Estimates, from a fitted model

ML-estimated heat of formation [eV/atom]:
AlCs₄F₇: -3.37
P2₁/m CaS₃Se: -0.99
Ni₃Te₂Br₂O₆: -1.09
TaK₂O₆: -1.77
C2/c BaH₂N₂O₇: -1.10
Ce₀.₉₇Zr₀.₀₃O₂: -3.80
CdIr3: 0.08
CdCuS₂: -0.48
Ba2Hg2Pd4SeS7: -0.86
C2/m Pd₅P: -0.35
Mn₂B₂O₇: -2.16
Pbcn CdH₂: 0.18
VAsPd: -0.45
MgY₂: -0.09
NaSr8CaZr2N9: -1.10
NaCu₀.₈₆Sn₁.₁₄O₄: -1.61